# Neural-network predictions for materials that may not exist

crystal  space group  theory  remark  result
amorphous Ti76Zr24 oxide  -  ML-r2SCAN+rVV10  a learned potential made the glass  modulus of elasticity 129 GPa
C12H20Ge2O2  P-1, no. 2  ML-r2SCAN+rVV10  -  hole mass 5.6 m_e
La3CeSe7  Imm2, no. 44  ML-r2SCAN+rVV10  -  mean κ_lat at room temperature with no phonon–isotope scattering (r2SCAN phonon BTE) 1.80 W/(m·K)
Cu3Ti/a-Al2O3 gate stack  -  ML-r2SCAN meta-GGA  a learned potential made the glass; this method failed a lab check  WF_eff 4.00 eV